Estimates, from a fitted model

For each compound: ML-estimated average atomic volume [Å³]; ML-estimated hardness [GPa]
Ta4InPO14: 12.99, 8.3
Sr2FeF7: 13.94, 2.63
Li2Cu3P4O12F4: 12.10, 5.5
Sm7TaSe8O4: 21.6, 4.00
AgYO2: 16.37, 4.65
AsSeBr3F6: 21.5, 1.04
NaHf2ZnF11: 13.79, 3.35